- Cd3NiTe4 [No. 121], Te-on-Cd antisite defect: ML-r2SCAN+rVV10 with HSE06 band edges (remark: further charges may be stable) (+/0) thermodynamic transition level above the valence band edge 0.34 eV
- barium zinc fluoride [No. 36], Se at the F position: ML-HSE (remark: further charges may be stable) (+/0) thermodynamic transition level above the valence band edge 2.47 eV